# Estimates from a network trained on simulations for materials that may not exist

Calculations on a-HfO2-La2O3-SiO2-ZrO2 (molar ratio 45.7:14.3:25.1:14.9) with ML-r2SCAN with HSE06's shift (remark: a learned potential made the glass; this method failed a lab check) yield an estimated Tauc gap of 5.61 eV.

With ML-r2SCAN with HSE06's shift, we obtain for a-Si0.7Mg0.3O1.5N0.13 (remark: a learned potential made the glass; this method failed a lab check) an estimated Tauc gap of 6.00 eV.

With ML-r2SCAN with HSE06's shift, we obtain for Mg71Cu29 metallic glass (remark: a learned potential made the glass; this method failed a lab check) an estimated Tauc gap of 2.19 eV.

Calculations on a-SiO2-SrO-Al2O3 (molar ratio 74:21.9:4.2) with ML-r2SCAN with HSE06's shift (remark: a learned potential made the glass; this method failed a lab check) yield an estimated Tauc gap of 6.56 eV.